| compound | space group | method | m<sub>e</sub>* [m0] |
|---|---|---|---|
| LaYH2I4 | P-6m2 | ML-r2SCAN+rVV10 | 1.9 |
| BaMnO<sub>4</sub>Sr | I4mm | ML-r2SCAN+U | 0.5 |
| TlKRb<sub>2</sub>Br<sub>6</sub> | Fm-3m | ML-r2SCAN+rVV10 | 0.5 |
| Cd<sub>4</sub>O<sub>12</sub>Si<sub>3</sub>Th | Fd-3m | ML-HSE06 with spin-orbit coupling where it matters, over all directions | 0.3 |
| HfLu<sub>2</sub>O<sub>8</sub>Rh<sub>2</sub> | Cmcm | ML-r²SCAN | 1.6 |
| O<sub>11</sub>P<sub>3</sub>Si<sub>2</sub> | P312 | ML-r²SCAN | 0.8 |
| C<sub>8</sub>H<sub>8</sub>N<sub>2</sub>O | P2<sub>1</sub> | ML-r2SCAN+rVV10 | 5 |
| Bi<sub>2</sub>F<sub>13</sub>HgLaSrTe<sub>2</sub> | P4/nmm | ML-r2SCAN+rVV10 | 0.8 |
| Sc7InH8O8 | R-3 | ML-r²SCAN | 3 |
| K<sub>4</sub>Pu<sub>3</sub>S<sub>8</sub>Sc | R-3m | ML-r2SCAN+rVV10 | 13 |
| C<sub>6</sub>H<sub>18</sub>Br<sub>3</sub>InO<sub>3</sub>Se<sub>3</sub> | P-1 | ML-r2SCAN+rVV10 | 2.3 |
| Ba<sub>2</sub>Rb<sub>2</sub>Se<sub>5</sub>Th | C2/m | ML-r2SCAN+rVV10 | 0.7 |